# Properties predicted by machine learning (not first-principles results)

We ran ML-r²SCAN with HSE06 band edges on interstitial H in Sn3O3N2 (Cmcm) (remark: further charges may be stable) and found that its (0/+1) thermodynamic transition level above the valence band edge is 2.10 eV. When Ni(111) on VN(001) (rock salt structure) is calculated with ML-r²SCAN+rVV10 (remark: this method failed a lab check), the separation work is 2.58 J/m². We ran ML-r²SCAN+rVV10 on BiFrSbCl₇ (C2/m) and found that its E_f is -1.40 eV/atom. When the Ti₂Si₂O₇ (201̄) surface (C2/m) is calculated with an ML model of the study of adsorption in HSE06+D4 (starting from r²SCAN's structures), the H₂O adsorption energy (HSE06+D4) is -1.15 eV. When a Hᵢ center in CaF₂ (Pnma) is calculated with ML-DD-RSH-CAM (remark: further charges may be stable), the (0/+1) thermodynamic transition level above the valence band edge is 8.17 eV. When Ta₂TiO₇ (Cm) (at 300 K) is calculated with ML-DFT-r2SCAN, the κL (isotopically pure) is 4.3 W m-1 K-1. When ZrO₂ covered by crystalline Ta₃Be, interfacial oxygen 2 nm⁻² is calculated with ML-DFT-r2SCAN (remark: a learned potential made the glass; this method failed a lab check), the effective work function (EWF) is 3.72 eV. When MnRaB₂O₅ (P2₁/c) is calculated with ML-DFT-r2SCAN, the bulk modulus is 72 GPa. When monolayer BiOI in contact with 1T-TaS₂ is calculated with ML-r²SCAN+rVV10, the unrelaxed work of adhesion is 0.25 J/m². When BeCP₂ (I4̄2d) is calculated with ML-r²SCAN+rVV10, the bulk modulus is 140 GPa. When MgAl4Se7 (C2) is calculated with ML-HSEsol, the εs is 7.6. We ran ML-r²SCAN with HSE06's shift on glassy Hf₂₆.₃La₆.₉Zr₅O₃₉.₆N₂₂.₃ (remark: a learned potential made the glass; this method failed a lab check) and found that its predicted Eg (Tauc) is 3.43 eV. We ran ML-r²SCAN+U on the (0001) surface of Pb2FeNbO6 (P3m1) (from the bulk band edges) and found that its valence band maximum below the vacuum level is 4.96 eV. We ran ML-DFT-HSE06 on the Zn₂OSe (110) surface (I4̄2d) (from the bulk band edges) and found that its valence band maximum below the vacuum level is 6.33 eV. We ran ML-DFT-r2SCAN on the IrOsRh₆ (221) surface (Pm3̄) and found that its E_vac − EF is 4.88 eV. We ran ML-r²SCAN with HSE06 band edges on a Te_Br center in Y₃O₄Br (Cmcm) (remark: further charges may be stable) and found that its (0/+1) thermodynamic transition level above the valence band edge is 1.08 eV.